Machine-learning estimates, not calculations

NbAs2(20-1) on top of ferroelectric orthorhombic HfO2(100) by surrogate r2SCAN+rVV10 (remark: this method failed a lab check: work of separation) => work of interfacial separation 1.02 J m-2
Ce(111)/rutile-structured SiO2(110) stack by surrogate r2SCAN+rVV10 (remark: this method failed a lab check: a work of adhesion's change between two substrates) => work of separation (WoS) 1.9 J m-2
Ho(10-11) on top of Nb(100) by surrogate r2SCAN+rVV10 => work of interfacial separation 3.19 J m-2
A15 W(100) on top of Ni2B(211) by surrogate r2SCAN+rVV10 => work of interfacial separation 5.28 J m-2
W2C(010) on top of Ge2ON2(010) by surrogate r2SCAN+rVV10 (remark: this method failed a lab check: work of separation) => work of interfacial separation 3.63 J m-2
Fd-3m HfMo2(110) on C2221 BaNb2O6(010) by surrogate r2SCAN+rVV10 (remark: this method failed a lab check: work of separation) => work of interfacial separation 2.27 J m-2
Cu2ZnSnS4(001) on top of NaMgF3(010) by surrogate r2SCAN+rVV10 => work of interfacial separation 0.7 J m-2
HfMo2(111) on top of LaMg2(111) by surrogate r2SCAN+rVV10 => work of interfacial separation 3.34 J m-2